Estimated by a model fitted to DFT

| crystal | space group | case | theory | result |
|---|---|---|---|---|
| 3C-SiC | - | vacancy-assisted diffusion of substitutional barium on silicon sites, charge state +2 | ML-estimated HSE | migration barrier 6.12 eV |
| monoclinic HfO2 | P21/c | Lu on Hf's site next to P on O's site | surrogate HSE | binding energy Eb for Fermi level at the host's own trapped hole's level (isolated defects minus complex) 1.33 eV |